# Machine-learning estimates for possibly hypothetical materials (not simulated directly)

formula	symmetry	system	theory	remark	result
monoclinic CaIr3P2	C2/m, No. 12	-	ML-r²SCAN	-	imaginary part of the interband dielectric function at 1.25 eV 21.7
orthorhombic B2BaBe2O6	Fddd, No. 70	-	ML-r2SCANh	-	theoretical density 3.89 g/cc
GaAlN2	Pmc21	Mn on Ga's site, in the growth that favours it most	ML-r2SCAN with HSE06 band edges	further charges may be stable	defect formation energy of the +2 charge state for EF at the valence band edge -1.02 eV
tetragonal Cr4PdV5	P4/mmm, No. 123	-	ML-r²SCAN	-	ρλ product along the least favorable axis 23.3 ×10⁻¹⁶ Ω m²
orthorhombic La4Li6NaO24V8	Pmm2, No. 25	-	ML-r²SCAN	-	DOS at the Fermi level 0.139 per eV per atom
Zr3Mo4Se14	P312	-	ML-r2SCAN+rVV10 and r2SCAN	-	maximum longitudinal piezoelectric stress coefficient 0.06 C/m²
tetragonal cadmium selenide (CdSe)	I4/mmm, No. 139	-	ML-r2SCAN+rVV10	-	hole effective mass along c 0.62 m₀
tetragonal LiPt3	P4/mmm, No. 123	-	ML-r²SCAN	-	imaginary part of the dielectric constant at a wavelength of 633 nm 19.2